Estimates for ideal, clean interfaces

Q: What does ML-estimated r2SCAN+rVV10 give for monoclinic HfSe₃(001) on top of cubic NaCl(100)?
A: The work of separation (WoS) is 0.2 J/m^2.

Q: What does ML-estimated r2SCAN+rVV10 give for hexagonal Co(101̄1) on top of orthorhombic SrCaGe(100) (remark: this method failed a lab check: work of separation)?
A: The work of separation (WoS) is 1.6 J/m^2.

Task: estimate the ML-estimated r2SCAN+rVV10 result for cubic PbTiO₃(100) on top of cubic Xe(110).
Answer: work of separation (WoS) 0.2 J/m^2

Q: What does ML-estimated r2SCAN+rVV10 give for cubic Pd₁₃Te₃(100) on top of PbFCl-type LaSF(001) (remark: this method failed a lab check: work of separation)?
A: The work of separation (WoS) is 1.5 J/m^2.

Task: estimate the ML-estimated r2SCAN+rVV10 result for tetragonal BiOF(001) on top of rhombohedral KPrO₂(101̄4).
Answer: work of separation (WoS) 0.9 J/m^2

Task: estimate the ML-estimated r2SCAN+rVV10 result for Pbcn FeAl3Si2(110) on Pmn21 Te2SO7(010) (remark: this method failed a lab check: work of separation).
Answer: work of separation (WoS) 0.6 J/m^2

Task: estimate the ML-estimated r2SCAN+rVV10 result for P-3m1 Ta2C(10-10) on Fm-3m Au(110).
Answer: work of separation (WoS) 4.4 J/m^2

Q: What does ML-estimated r2SCAN+rVV10 give for P4/mbm V3B2(100) on P42/mnm Ti2N(110)?
A: The work of separation (WoS) is 4.8 J/m^2.

Q: What does ML-estimated r2SCAN+rVV10 give for monoclinic Ni₅Ge₃(110) on top of hexagonal Hf(101̄1)?
A: The work of separation (WoS) is 4.3 J/m^2.

Q: What does ML-estimated r2SCAN+rVV10 give for hexagonal MoC(101̄0) on top of hexagonal MoN(101̄1)?
A: The work of separation (WoS) is 4.2 J/m^2.

Task: estimate the ML-estimated r2SCAN+rVV10 result for MgCu2-type YPt₂(100) on top of body-centered cubic K(111).
Answer: work of separation (WoS) 1.2 J/m^2

Task: estimate the ML-estimated r2SCAN+rVV10 result for orthorhombic Ru₄Si₃(001) on top of orthorhombic Ru₅Si₃(010).
Answer: work of separation (WoS) 5.5 J/m^2